# Neural-network predictions for materials that may not exist

1. Au12H9BrN2S (P-1): ML-r²SCAN with spin–orbit coupling SOC-induced conduction-band spin splitting 0.0 meV
2. monoclinic lithium tetrafluoroaurate (C2/c, monoclinic): ML-r²SCAN with spin–orbit coupling SOC-induced conduction-band spin splitting 0.0 meV